Predictions of a model fitted to DFT for real and hypothetical materials

[ML-r2SCAN+rVV10 with HSE06 band edges] AuSn(0001) [P6_3/mmc]/AgLaOS(102) [P4/nmm] contact (remark: this method failed a lab check): electron Schottky barrier = 1.1 eV
[ML-r2SCAN+rVV10 with HSE06 band edges] PrCd(100) [Pm-3m]/HoAuSn(110) [F-43m] contact (remark: this method failed a lab check; 4f levels left out): electron Schottky barrier = 0.2 eV
[ML-r2SCAN+rVV10 with HSE06 band edges] Pt(100) [Fm-3m]/BaTiO3(11-20) [R3m] contact (remark: this method failed a lab check): electron Schottky barrier = 0.7 eV
[ML-r2SCAN+rVV10 with HSE06 band edges] Pt3Ge2(100) [Pnma]/AlInP2(112) [P-4m2] [zincblende (110)] contact (remark: this method failed a lab check): electron Schottky barrier = 1.2 eV
[ML-r2SCAN+rVV10 with HSE06 band edges] Cmcm Hf3AlN(001) on P63/mmc CuScO2(10-10) (remark: this method failed a lab check): electron Schottky barrier = 1.3 eV
[ML-r2SCAN+rVV10 with HSE06 band edges] NiS(10-11) [R3m]/WSe2(0001) [P6_3/mmc] contact (remark: this method failed a lab check): electron Schottky barrier = 1.1 eV
[ML-r2SCAN+rVV10 with HSE06 band edges] Cmc21 WP2(010) on P63mc InN(10-10) (remark: this method failed a lab check): electron Schottky barrier = -0.8 eV
[ML-r2SCAN+rVV10 with HSE06 band edges] P4/nmm InBi(102) on P-62m CaAgP(10-10) (remark: this method failed a lab check): electron Schottky barrier = 0.2 eV
[ML-r2SCAN+rVV10 with HSE06 band edges] Fm-3m Cu(111) on P212121 As2O5(110), fit 4 (remark: this method failed a lab check): electron Schottky barrier = 0.7 eV
[ML-r2SCAN+rVV10 with HSE06 band edges] Im-3m Mo(100) on P4/nmm WO3(001) (remark: this method failed a lab check): electron Schottky barrier = -0.9 eV
[ML-r2SCAN+rVV10 with HSE06 band edges] Nb3S4(10-10) [P6_3/m]/K2Se(111) [Fm-3m] contact (remark: this method failed a lab check): electron Schottky barrier = 0.6 eV
[ML-r2SCAN+rVV10 with HSE06 band edges] Ru(10-11) [P6_3/mmc]/RbF(100) [Fm-3m] contact (remark: this method failed a lab check): electron Schottky barrier = 2.8 eV
[ML-r2SCAN+rVV10 with HSE06 band edges] HoAs(100) [Fm-3m]/CuGaSe2(101) [I-42d] contact (remark: this method failed a lab check; 4f levels left out): electron Schottky barrier = 0.5 eV
[ML-r2SCAN+rVV10 with HSE06 band edges] Pm-3m HfRu(110) on P41212 SiO2(101) (remark: this method failed a lab check): electron Schottky barrier = 2.6 eV
[ML-r2SCAN+rVV10 with HSE06 band edges] P6/mmm HfB2(11-20) on F-43m AlP(110) (remark: this method failed a lab check): electron Schottky barrier = 0.6 eV
[ML-r2SCAN+rVV10 with HSE06 band edges] TaO2(110) [P4_2/mnm]/CeO2(111) [Fm-3m] contact (remark: this method failed a lab check): electron Schottky barrier = 0.8 eV
[ML-r2SCAN+rVV10 with HSE06 band edges] PtTe2(0001) [P-3m1]/Ba3V2O8(0001) [R-3m] contact (remark: this method failed a lab check): electron Schottky barrier = 3.8 eV
[ML-r2SCAN+rVV10 with HSE06 band edges] Pt(111) [Fm-3m]/ZnSiN2(010) [Pna2_1] contact (remark: this method failed a lab check): electron Schottky barrier = 2.7 eV
[ML-r2SCAN+rVV10 with HSE06 band edges] P4/mbm Mo3B2(100) on P-3m1 Sm2O2Se(01-11) (remark: this method failed a lab check; 4f levels left out): electron Schottky barrier = 0.9 eV
[ML-r2SCAN+rVV10 with HSE06 band edges] RuO2(100) [P4_2/mnm]/AlN(10-10) [P6_3mc] contact (remark: this method failed a lab check): electron Schottky barrier = 3.9 eV
[ML-r2SCAN+rVV10 with HSE06 band edges] Cmcm TaB(111) on Fd-3m ZnRh2O4(100) (remark: this method failed a lab check): electron Schottky barrier = 1.5 eV
[ML-r2SCAN+rVV10 with HSE06 band edges] Hf(10-10) [P6_3/mmc]/TbN(100) [Fm-3m] contact (remark: this method failed a lab check; 4f levels left out): electron Schottky barrier = -0.3 eV
[ML-r2SCAN+rVV10 with HSE06 band edges] PdCu3(111) [Pm-3m]/ThOS(001) [P4/nmm] contact (remark: this method failed a lab check): electron Schottky barrier = -0.2 eV
[ML-r2SCAN+rVV10 with HSE06 band edges] HfRu(110) [Pm-3m]/RuAs2(001) [Pnnm] contact (remark: this method failed a lab check): electron Schottky barrier = 0.6 eV